| crystal | theory | remark | Ev(first layer) - Ev(second layer) [eV] |
|---|---|---|---|
| BaZr0.5Ti0.5O3–CaZrO3 heterointerface (substrate: KNbO3(001)) | an ML model of a dielectric-dependent hybrid with spin–orbit coupling | this method failed a lab check | 0.36 |
| PbSnO3–Sr0.5Pb0.5TiO3 heterointerface (substrate: PbSnO3(001)) | an ML model of a dielectric-dependent hybrid with spin–orbit coupling | this method failed a lab check | -0.28 |
| Sr0.5Pb0.5Zr0.5Hf0.5O3/LaAl0.5Y0.5O3 on LaSc0.5In0.5O3(001) | an ML model of a dielectric-dependent hybrid with spin–orbit coupling | this method failed a lab check | 0.67 |
| KNbO3–KTa0.5Nb0.5O3 heterointerface (substrate: KNbO3(001)) | an ML model of a dielectric-dependent hybrid with spin–orbit coupling | this method failed a lab check | 0.10 |
| β-Al1.5Ga0.5O3–β-In0.25Ga1.75O3 heterointerface (substrate: β-Al1.25In0.25Ga0.5O3(010)) | an ML model of a dielectric-dependent hybrid with spin–orbit coupling | this method failed a lab check | -0.13 |
| β-Al0.75Ga1.25O3–β-Al1.25In0.25Ga0.5O3 heterointerface (substrate: β-In0.25Ga1.75O3(010)) | an ML model of a dielectric-dependent hybrid with spin–orbit coupling | this method failed a lab check | 0.17 |
| Ca0.5Pb0.5ZrO3–SrSnO3 heterointerface (substrate: SrHf0.25Ti0.75O3(001)) | an ML model of a dielectric-dependent hybrid with spin–orbit coupling | this method failed a lab check | 1.85 |
| PbSnO3/Ba0.5Pb0.5SnO3 on LaAl0.25Sc0.75O3(001) | an ML model of a dielectric-dependent hybrid with spin–orbit coupling | this method failed a lab check | 0.46 |
| KNbO3–KTa0.5Nb0.5O3 heterointerface (substrate: LaScO3(001)) | an ML model of a dielectric-dependent hybrid with spin–orbit coupling | this method failed a lab check | 0.11 |
| PbTiO3/KNbO3 on Ba0.5Sr0.5TiO3(001) | an ML model of a dielectric-dependent hybrid with spin–orbit coupling | this method failed a lab check | 1.04 |
| β-Al1.5In0.25Ga0.25O3–β-Al1.25In0.25Ga0.5O3 heterointerface (substrate: β-AlGaO3(010)) | an ML model of a dielectric-dependent hybrid with spin–orbit coupling | this method failed a lab check | -0.06 |
| β-In0.25Ga1.75O3–β-Al0.25In0.25Ga1.5O3 heterointerface (substrate: β-AlIn0.25Ga0.75O3(010)) | an ML model of a dielectric-dependent hybrid with spin–orbit coupling | this method failed a lab check | -0.04 |
| Sr0.5Ca0.5SnO3–NaSbO3 heterointerface (substrate: NdGaO3(001)) | an ML model of a dielectric-dependent hybrid with spin–orbit coupling | this method failed a lab check | 0.26 |
| Sr0.5Ca0.5ZrO3–NaSbO3 heterointerface (substrate: Ba0.5Pb0.5TiO3(001)) | an ML model of a dielectric-dependent hybrid with spin–orbit coupling | this method failed a lab check | 0.23 |
| K0.5Na0.5Ta0.75Nb0.25O3/Ba0.5Ca0.5HfO3 on PbTiO3(001) | an ML model of a dielectric-dependent hybrid with spin–orbit coupling | this method failed a lab check | 0.16 |
| La0.5Y0.5Sc0.75Lu0.25O3–Ba0.5Pb0.5Zr0.75Ge0.25O3 heterointerface (substrate: KTaO3(001)) | an ML model of a dielectric-dependent hybrid with spin–orbit coupling | this method failed a lab check | -0.29 |
| SrZr0.75Ge0.25O3–SrTi0.75Ge0.25O3 heterointerface (substrate: SrTiO3(001)) | an ML model of a dielectric-dependent hybrid with spin–orbit coupling | this method failed a lab check | -0.61 |
| AgNbO3–CaTiO3 heterointerface (substrate: LSAT(001)) | an ML model of a dielectric-dependent hybrid with spin–orbit coupling | this method failed a lab check | 1.03 |
| LaScO3–LaAl0.25Sc0.75O3 heterointerface (substrate: Sr0.5Pb0.5Hf0.25Sn0.75O3(001)) | an ML model of a dielectric-dependent hybrid with spin–orbit coupling | this method failed a lab check | -0.05 |
| β-Al0.25In0.25Ga1.5O3–β-Al0.5Ga1.5O3 heterointerface (substrate: β-Al0.75Ga1.25O3(−201)) | an ML model of a dielectric-dependent hybrid with spin–orbit coupling | this method failed a lab check | 0.21 |
| AgTaO3–PbZr0.25Sn0.75O3 heterointerface (substrate: SrTiO3(001)) | an ML model of a dielectric-dependent hybrid with spin–orbit coupling | this method failed a lab check | 0.01 |
| β-In0.5Ga1.5O3–β-Ga2O3 heterointerface (substrate: β-Al0.25In0.25Ga1.5O3(010)) | an ML model of a dielectric-dependent hybrid with spin–orbit coupling | this method failed a lab check | 0.02 |
| PbZr0.75Sn0.25O3–YIn0.75Lu0.25O3 heterointerface (substrate: SrTiO3(001)) | an ML model of a dielectric-dependent hybrid with spin–orbit coupling | this method failed a lab check | 0.44 |
| CaZr0.75Ti0.25O3–LaAl0.75In0.25O3 heterointerface (substrate: LSAT(001)) | an ML model of a dielectric-dependent hybrid with spin–orbit coupling | this method failed a lab check | -0.09 |